Neural-network predictions for known or invented materials:

1. BaRhTi<sub>2</sub>Sn (I4mm, No. 107): ML-r2SCAN meta-GGA sound velocity v<sub>T</sub> (shear mode) 2.15 km s⁻¹
2. P3<sub>1</sub>21 GeO<sub>2</sub>(10-10)/P6<sub>3</sub>/mmc Tl(10-10): ML-r2SCAN+rVV10 shortest distance across the interface 2.33 Å
3. Sm(HSeO<sub>2</sub>)<sub>3</sub> (R3m, No. 160): ML-r2SCAN meta-GGA thin-film piezo coefficient e31f (max.) 0.296 C m⁻²
4. GaC<sub>6</sub>N<sub>2</sub>H<sub>4</sub>SCl (Ima2, No. 46): ML-r2SCAN+rVV10 and r2SCAN intensity of the strongest IR band 267 km/mol
5. Na2SnGeP2 (Pm): ML-r2SCAN + SOC SOC-induced conduction-band spin splitting 5.2 meV
6. Ba<sub>2</sub>CuAuMn<sub>2</sub> (P-6m2, No. 187): ML-r2SCAN+rVV10 √⟨v_F²⟩ 3.16 ×10⁵ m/s
7. Y<sub>2</sub>TeS<sub>2</sub> (Immm, No. 71), temperature: 300 K: ML-r2SCAN+rVV10 frequency below which phonons contribute 90% of κ<sub>L</sub> 166 cm-1
8. SrPt(AsO<sub>4</sub>)<sub>2</sub> (P-3, No. 147): ML-r2SCAN meta-GGA r2SCAN gap without SOC 2.75 eV